According to ML-r2SCAN with HSE06 band edges, ErAu on top of β-Ga₂O₃(100) (remark: this method failed a lab check; 4f levels left out) has an electron barrier of 0.02 eV.

According to ML-r2SCAN+rVV10, non-crystalline In₁₂As₁₄Te₄₁Se₃₃ (remark: a learned potential made the glass) has a Young's modulus of 20.8 GPa.

According to ML-r2SCAN+U+rVV10, triclinic IrCo₅O₁₂ (P1̄, no. 2) has a hole mass of 3.06 m_e.

At the ML-r2SCAN level, cubic InCa₃ (Pm3̄m, no. 221) shows a resistivity at 300 K of 35.2 μΩ cm.

According to ML-r2SCAN, cubic Al₄BeZnS₈ (F4̄3m, no. 216) has a bulk modulus of 94 GPa.

At the ML-r2SCAN level, orthorhombic Os₃O₈ (Cmmm, no. 65) shows a formation energy of -0.98 eV/atom.

At the ML-HSE06 + SOC level, GaSb₀.₁₈₇₅As₀.₈₁₂₅/In₀.₁₈₇₅Al₀.₃₇₅Ga₀.₄₃₇₅P (substrate: InP(110)) (remark: this method failed a lab check) shows a hole barrier from the first layer into the second of 0.63 eV.

According to ML-r2SCAN+rVV10, non-crystalline 66.7SiO₂·30La₂O₃·3.3Sc₂O₃ (remark: a learned potential made the glass) has a Young's modulus of 78 GPa.